Estimated by a model fitted to DFT

θ-Al2O3, Cu at a site normally held by Al and the In_Al substitutional defect on neighbouring sites / ML-estimated HSE06 (remark: shallow levels aren't counted) / -1/-2 level below the conduction band minimum 2.83 eV
quartz-type GeO2, Al on Ge's site next to Mg on Ge's site / ML-predicted HSE06 (remark: shallow levels aren't counted) / -1/-2 transition level relative to the CBM (downward) 2.09 eV
monoclinic ZrO2, nearest-neighbour pair of substitutional C on the O site and a single W atom replacing Zr / surrogate HSE06 (remark: shallow levels aren't counted) / energy of the +6/+4 transition below the conduction band bottom 2.97 eV
monoclinic HfO2 (P21/c), substitutional Li on the Hf site and the Ag_Hf substitutional defect on neighbouring sites / ML-estimated HSE06 (remark: shallow levels aren't counted) / transition level below conduction band (-2/-3) 3.76 eV
germanium, one Li atom in an interstitial position in the first coordination shell of the Au_Ge substitutional defect / ML-estimated HSE06 (remark: shallow levels aren't counted) / CBM-referenced depth of ε(0/-1) 0.36 eV
4H-SiC, one As atom in place of a host C atom as a nearest neighbour of Ga on the Si sublattice / estimated HSE06 (remark: shallow levels aren't counted) / E_C − ε(+1/0) 3.14 eV
2H-WS2 (P63/mmc), Cd on W's site next to interstitial Co / ML-HSE06 (remark: shallow levels aren't counted) / distance of the 0/-1 level below the conduction band 1.25 eV
bromellite (BeO), Ge on Be's site next to interstitial Be / ML-predicted HSE06 (remark: shallow levels aren't counted) / CBM-referenced depth of ε(-2/-4) 0.24 eV
zinc-blende GaAs, single Cr interstitial adjacent to the F_i defect / ML-predicted HSE06 (remark: shallow levels aren't counted) / transition level below conduction band (+1/0) 0.9 eV
B4 ZnO, Ga_O substitutional defect as a nearest neighbour of one Zn atom in an interstitial position / ML-estimated HSE06 (remark: shallow levels aren't counted) / CBM-referenced depth of ε(+3/+1) 1.83 eV
wurtzite AlN, As on N's site next to Ca on Al's site / surrogate HSE06 (remark: shallow levels aren't counted) / +2/+1 level below the conduction band minimum 4.39 eV
zinc-blende GaP, complex of Ta on the Ga sublattice and one F atom in an interstitial position at nearest-neighbour separation / ML-HSE06 (remark: shallow levels aren't counted) / distance of the 0/-1 level below the conduction band 0.63 eV
α-quartz SiO2, nearest-neighbour configuration of one P atom in place of a host Si atom and the H interstitial / ML-estimated HSE06 (remark: shallow levels aren't counted) / energy of the 0/-2 transition below the conduction band bottom 0.57 eV
C (Fd-3m), Ga on C's site next to N on C's site / ML-estimated HSE06 (remark: shallow levels aren't counted) / -1/-2 transition level relative to the CBM (downward) 0.07 eV
anatase TiO2, Cl on O's site next to interstitial K / ML-estimated HSE06 (remark: shallow levels aren't counted) / energy of the +4/+2 transition below the conduction band bottom 2.61 eV
diamond cubic Si, S_Si-Cu_i complex / surrogate HSE06 (remark: shallow levels aren't counted) / charge transition level (+1/0) below the conduction band minimum 0.31 eV
β-Ga2O3 (C2/m), Ta substituting for Ga and Be occupying one Ga site on neighbouring sites / surrogate HSE06 (remark: shallow levels aren't counted) / +1/0 transition level relative to the CBM (downward) 0.37 eV
orthorhombic Si2N2O, nearest-neighbor pair of interstitial H and Y on the Si site / ML-predicted HSE06 (remark: shallow levels aren't counted) / CBM-referenced depth of ε(+1/0) 6.06 eV
In0.5Ga0.5As, with In and Ga in alternate (001) planes (the real alloy is mostly random), nearest-neighbour configuration of a single C atom replacing As and Li occupying one Ga site / surrogate HSE06 (remark: shallow levels aren't counted) / charge transition level (0/-1) below the conduction band minimum 0.5 eV
bulk hexagonal BN, Sc_B-V_B complex / ML-predicted HSE06 (remark: shallow levels aren't counted) / depth of the -2/-3 level below the CBM 0.65 eV
hexagonal La2O3, Sb on La's site next to interstitial F / ML-HSE06 (remark: shallow levels aren't counted) / transition level below conduction band (-1/-3) 1.01 eV